Estimates for ideal, clean interfaces

ZrO2(110) [Fm-3m]/CuAlS2(110) [I-42d] stack / estimated r2SCAN+rVV10 / ideal work of separation (W_sep): 1.75 J/m2
P6/mmm NbB2(10-11) on Pnma SrZnO2(001) / estimated r2SCAN+rVV10 (remark: this method failed a lab check: work of separation) / ideal work of separation (W_sep): 1.47 J/m2
NiS(02-21) [R3m]/ZrRh3(110) [Pm-3m] stack / estimated r2SCAN+rVV10 / ideal work of separation (W_sep): 3.09 J/m2
CoGa(110) [Pm-3m]/PbS(100) [Fm-3m] stack / estimated r2SCAN+rVV10 (remark: this method failed a lab check: work of separation) / ideal work of separation (W_sep): 1.22 J/m2
Rh(111)/TaC(110) / estimated r2SCAN+rVV10 (remark: this method has passed no lab check, and failed one on pairs that react) / separation work: 5.27 J/m2
RbBr(100) [Fm-3m]/ZnGeAs2(100) [I-42d] stack / estimated r2SCAN+rVV10 / ideal work of separation (W_sep): 0.16 J/m2
Pm-3m KHgF3(110) on R3c ZnSnO3(11-20) / estimated r2SCAN+rVV10 / ideal work of separation (W_sep): 1.43 J/m2
P6222 NbSi2(0001) on C2/c Nb2O5(100) / estimated r2SCAN+rVV10 (remark: this method failed a lab check: work of separation) / ideal work of separation (W_sep): 1.68 J/m2
Zn(10-10) [P63/mmc]/SrPd5(0001) [P6/mmm] stack / estimated r2SCAN+rVV10 / ideal work of separation (W_sep): 3.46 J/m2
Si(110) [Fd-3m]/Li2S(110) [Fm-3m] stack / estimated r2SCAN+rVV10 / ideal work of separation (W_sep): 1.25 J/m2
Pm-3m YAg(100) on Fm-3m CaTe(100) / estimated r2SCAN+rVV10 (remark: this method failed a lab check: work of separation) / ideal work of separation (W_sep): 1 J/m2
Ni3C(11-23) [R-3c]/Co2Si(100) [Pnma] stack / estimated r2SCAN+rVV10 / ideal work of separation (W_sep): 4.28 J/m2
Dy2O2Te(101) [I4/mmm]/GeO2(110) [P42/mnm] stack / estimated r2SCAN+rVV10 / ideal work of separation (W_sep): 1.27 J/m2
P-43m Cu3NbSe4(100) on Pnma CaTiO3(010) / estimated r2SCAN+rVV10 / ideal work of separation (W_sep): 1.01 J/m2
ThTe(110) [Pm-3m]/Nb3S4(10-10) [P63/m] stack / estimated r2SCAN+rVV10 / ideal work of separation (W_sep): 1.66 J/m2
Ti(0001) [P63/mmc]/LiGa(111) [Fd-3m] stack / estimated r2SCAN+rVV10 / ideal work of separation (W_sep): 2.21 J/m2